Machine-learning estimates, not calculations

According to ML-estimated HSE06, interstitial Cr next to interstitial Cu in β-Ga2O3 has a pair binding energy at total charge +1 of 0.54 eV.
At the ML-estimated HSE06 level, a complex of a Mn_Al substitution and a Sn_Al substitution in α-Al2O3 (remark: shallow levels aren't counted) shows a ε(-2/-3) above the valence band maximum of 7.72 eV.